Formula; Functional; Remark; Work of separation [J/m²]
TiC(100) [Fm-3m] covered by RuAl(110) [Pm-3m]; ML-r²SCAN+rVV10; this method failed a lab check; 3.63
TiNb3O6(10-11) [R-3] covered by MoP2(021) [Cmc21]; ML-r²SCAN+rVV10; this method failed a lab check; 1.08
BaSe3(001) [P-421m] covered by V(100) [Im-3m]; ML-r²SCAN+rVV10; this method failed a lab check; 3.82
Y2MoO6(100) [C2/c] covered by NiSi2(110) [Fm-3m]; ML-r²SCAN+rVV10; this method failed a lab check; 1.14